# Output of a DFT surrogate (not first-principles results)

Formula & Space group & Case & Theory & Remark & Result \\
\hline
Ta2O5-SiO2-Al2O3 glass (38.7 mol% SiO2 and 15.3 mol% Al2O3, balance Ta2O5) & - & - & ML-r2SCAN with HSE06's shift & a learned potential made the glass; this method failed a lab check & predicted Tauc gap 4.9 eV \\
SnRu2Se4 & P21, No. 4 & - & ML-r2SCAN meta-GGA & - & bulk modulus 90 GPa \\
non-crystalline Fe53Hf36P11 & - & - & ML-r2SCAN meta-GGA & a learned potential made the glass & density 10.8 g/cm³ \\
PbBiPtO6 & P312, No. 149 & - & ML-r2SCAN meta-GGA & without LO-TO splitting & top optical phonon 574 cm⁻¹ \\
Si0.68La0.28Al0.04O1.36N0.32 glass & - & - & ML-r2SCAN+rVV10 & a learned potential made the glass & Young's modulus 90 GPa \\
Zr4SnC2Bi & P-6m2, No. 187 & - & ML-r2SCAN meta-GGA & - & shear modulus 72 GPa \\
Cs4U3Pb3SeO13 & Cmm2, No. 35 & - & ML-r2SCAN meta-GGA & - & energy of formation -2.4 eV per atom \\
HfZr2Sb2 & P4/mbm, No. 127 & one antimony and one hafnium atom with their lattice sites swapped, charge: 0 & ML-r2SCAN meta-GGA & - & energy to exchange two nearby atoms 3.0 eV \\
CsKMn2Br6 & C2/c, No. 15 & - & ML-r2SCAN+U+rVV10 & - & predicted band gap 4.2 eV \\
ordered Hf0.875Zr0.125O2 & P1, No. 1 & Nb-for-Zr substitution & ML-r2SCAN with HSE06 band edges & further charges may be stable & transition level above valence band (0/-1) 4.2 eV \\
cubic C(110)/tetragonal SnO2(110) junction & - & - & ML-r2SCAN+rVV10 with HSE06 band edges & - & valence offset (film less substrate) 1.5 eV \\
Sr0.5Pb0.5HfO3/Ba0.5Pb0.5Zr0.5Sn0.5O3 heterojunction grown on PbHfO3(001) & - & - & an ML model of a dielectric-dependent hybrid + SOC & this method failed a lab check & electron barrier from the first layer into the second -0.3 eV \\
1L-WS2 on a NiSi2(111) electrode & - & - & ML-r2SCAN+rVV10 with HSE06 band edges & this method failed a lab check & electron barrier 0.7 eV \\
Ga0.92In0.08O1.5 glass & - & - & ML-r2SCAN meta-GGA & a learned potential made the glass & static dielectric constant 12 \\
NaY5Mn4Be4B5 & I4/mmm & (103) surface & ML-r2SCAN meta-GGA & - & surface energy 1.5 J/m² \\
Zr & P63/mmc & dilute Ge solute & ML-r2SCAN meta-GGA & - & heat of solution from its element -1.1 eV \\